{"compound": "CuPt2", "space_group": "Cmcm", "method": "ML-r2SCAN+rVV10", "bulk modulus K [GPa]": 248}
{"compound": "Lu2CdSe7S21", "space_group": "P21/c, no. 14", "method": "ML-r2SCAN+rVV10", "bulk modulus K [GPa]": 18}
{"compound": "ZrNi2Cu", "space_group": "Pmmn", "method": "ML-r2SCAN+rVV10", "bulk modulus K [GPa]": 178}
{"compound": "ThCo2H6", "space_group": "P6/mmm, no. 191", "method": "ML-r²SCAN", "bulk modulus K [GPa]": 129}
{"compound": "Ta2RuTc", "space_group": "Fm-3m, no. 225", "method": "ML-r²SCAN", "bulk modulus K [GPa]": 276}
{"compound": "Mg2OS", "space_group": "Pmn21", "method": "ML-r2SCAN+rVV10", "bulk modulus K [GPa]": 87}
{"compound": "Tl3AsO3", "space_group": "R3m, no. 160", "method": "ML-r2SCAN+rVV10", "bulk modulus K [GPa]": 26}
{"compound": "Rb3LuSb2O6", "space_group": "P-3m1, no. 164", "method": "ML-r²SCAN", "bulk modulus K [GPa]": 49}
{"compound": "Al7GaF40", "space_group": "Pc, no. 7", "method": "ML-r2SCAN+U+rVV10", "bulk modulus K [GPa]": 28}
{"compound": "WCuP", "space_group": "P-62m, no. 189", "method": "ML-r²SCAN", "bulk modulus K [GPa]": 227}
{"compound": "La8CoRh2", "space_group": "C2/m, no. 12", "method": "ML-r²SCAN", "bulk modulus K [GPa]": 30}
{"compound": "PtAuSb2", "space_group": "P-3m1", "method": "ML-r²SCAN", "bulk modulus K [GPa]": 111}
{"compound": "Gd2Hf6Cu3Ni6", "space_group": "C2, no. 5", "method": "ML-r²SCAN", "bulk modulus K [GPa]": 127}
{"compound": "SrRuIn4", "space_group": "Pmma, no. 51", "method": "ML-r²SCAN", "bulk modulus K [GPa]": 58}
{"compound": "Li3MgPt2", "space_group": "Fmmm, no. 69", "method": "ML-r2SCAN+rVV10", "bulk modulus K [GPa]": 74}
{"compound": "La4Al18Zn3Pd3Au", "space_group": "P-4m2, no. 115", "method": "ML-r²SCAN", "bulk modulus K [GPa]": 92}